Estimates for ideal, clean interfaces

MnGa (001) (P4/mmm) on TbMg (110) (Pm-3m) was studied in estimated r2SCAN+rVV10, where its ideal work of separation equals 2.57 J/m^2.
FeCo (110) (Pm-3m) on ZnGa2O4 (110) (Fd-3m) was studied in estimated r2SCAN+rVV10 (remark: this method failed a lab check: work of separation), where its ideal work of separation equals 1.86 J/m^2.